A fitted model's guesses for real and hypothetical materials (not calculations).

- Ca3Mn2W2O12 (space group P21212): ML-r2SCAN+U (remark: without LO-TO splitting) highest Γ-point phonon frequency 884 cm-1
- Cl₂O₆S (space group C2/c, no. 15), missing O atom (v_O): ML-DD-RSH-CAM (remark: further charges may be stable) (1-/0) thermodynamic transition level above the valence band edge 5.2 eV